Estimated by a model fitted to DFT

compound  space group  system  functional  remark  result
polar orthorhombic HfO2  -  complex of Sn in place of one Hf atom and a Cr_i interstitial  ML-HSE06  shallow levels aren't counted  location of ε(-3/-4) above the valence band edge 5.61 eV
wurtzite GaN  -  1NN complex of one B atom in place of a host Ga atom with the Lu-on-Ga substitution  ML-estimated HSE06  -  neutral binding energy 0.3 eV
zinc-blende GaP  -  C at a site normally held by Ga adjacent to substitutional Ag on the Ga site  surrogate HSE06  shallow levels aren't counted  0/-1 level relative to the VBM 0.61 eV
β-Ga2O3  C2/m  Nb_Ga-N_i pair  surrogate HSE06  shallow levels aren't counted  ε(+3/+2) referenced to the valence band edge 1.45 eV
alpha-Al2O3  -  substitutional Fe on the Al sublattice next to an Al vacancy  ML-HSE06  shallow levels aren't counted  transition level for -3/-4 relative to the VBM 5.61 eV
monoclinic ZrO2  -  nearest-neighbor pair of interstitial C and a Ca_Zr substitution  estimated HSE06  -  binding energy at E_F = mid-gap 2.45 eV
h-BN  -  complex of a Cd_B substitution and an extra, interstitial copper atom  ML-predicted HSE06  shallow levels aren't counted  0/-2 charge-state transition energy above the VBM 5.25 eV
beta-Si3N4  -  one Si atom in place of a host N atom adjacent to substitutional Ga on the Si site  surrogate HSE06  -  fixed-charge binding energy (q = 0) 0.82 eV
4H-SiC  -  Cd on the C sublattice and one F atom in place of a host C atom side by side  surrogate HSE06  -  binding energy evaluated at the conduction band's bottom 2.01 eV
silicon  -  Nb occupying one Si site as a nearest neighbour of substitutional Pd on the Si site  surrogate HSE06  shallow levels aren't counted  E(+1/0) − E_VBM 0.51 eV
ZnS  F-43m  Hf_int carrying total charge +4, zinc-blende  ML-predicted HSE06  -  migration barrier 1.77 eV
bulk 2H-MoS2  -  interstitial Ni paired with the Mo vacancy at nearest-neighbour distance  ML-estimated HSE06  -  binding energy associated with v_Mo(-2) + Ni_i(0) → v_Mo–Ni_i(-2) 1.9 eV